# A fitted model's guesses for real and hypothetical materials

Within ML-r2SCAN, the (100) surface plane of cubic Y$_3$Sb$_7$ (P4$_3$32) is found to have a surface formation energy of 0.54 J m⁻².

The (0001) surface of CuBaAsSe3 (P-3, trigonal) was studied in ML-r2SCAN+rVV10, where its surface formation energy equals 0.33 J m⁻².

The (221) surface of Al2GeO5 (C2/c) was studied in ML-r2SCAN, where its surface formation energy equals 1.67 J m⁻².

Within ML-r2SCAN, the (001) surface plane of tetragonal LaCoCuP$_2$ (I$\bar{4}$m2) is found to have a surface formation energy of 1.12 J m⁻².

The (100) surface of Ca3SiO5 (I4cm) was studied in ML-r2SCAN, where its surface formation energy equals 1.23 J m⁻².

Within ML-r2SCAN, the (0001) surface plane of rhombohedral V$_3$Ni$_3$Ir$_3$Pd$_2$Pt$_2$Rh$_4$ (R$\bar{3}$m) is found to have a surface formation energy of 1.35 J m⁻².

The (001) surface plane of tetragonal KCo$_2$ThN$_2$ (P4$_2$/mcm) was studied in ML-PBEsol, where its surface formation energy equals 0.42 J m⁻².

Within ML-PBEsol, the (100) surface plane of monoclinic SrMg$_3$Si$_2$ (C2/m) is found to have a surface formation energy of 0.80 J m⁻².

The (010) surface plane of orthorhombic ScCu (Cmcm) was studied in ML-PBEsol, where its surface formation energy equals 1.32 J m⁻².

The (201) surface plane of monoclinic LuThSi$_2$ (C2/c) was studied in ML-r2SCAN, where its surface formation energy equals 1.21 J m⁻².

The (21$\bar{3}$0) surface plane of hexagonal Hf$_2$Fe$_3$Si (P6$_3$/mmc) was studied in ML-r2SCAN, where its surface formation energy equals 2.70 J m⁻².

The (100) surface plane of tetragonal Ba$_2$Ta$_3$Al$_2$Si$_5$ (I4mm) was studied in ML-r2SCAN, where its surface formation energy equals 1.03 J m⁻².